| Compound | Symmetry | System | Method | IP [eV] |
|---|---|---|---|---|
| O6Ge2Si | Immm | (110) surface, from the bulk band edges | ML-HSE06 | 9.32 |
| Hf$_6$O$_{13}$Rb$_2$ | C2/m | (010) face, from the bulk band edges | ML-r²SCAN | 5.93 |
| Cs$_3$La$_2$N$_{16}$Sc$_5$Zr$_6$ | R$\bar{3}$m | (0001) face, from the bulk band edges | ML-HSE06 | 1.72 |
| Fe3Cr4(AsO4)6 | P-1 | (010) surface, from the bulk band edges | ML-r2SCAN+U | 5.68 |
| Ba$_3$In$_2$P$_4$ | Pnnm | (010) face, from the bulk band edges | ML-HSE06 | 2.75 |
| CeGdO3 | C2/c | (110) surface, from the bulk band edges | ML-HSE06 | 3.57 |
| RaSeO3 | P21/m | (100) surface, from the bulk band edges | ML-HSE06 | 6.26 |
| BaPRbS$_4$ | Pnma | (310) face, from the bulk band edges | ML-HSE06 | 5.57 |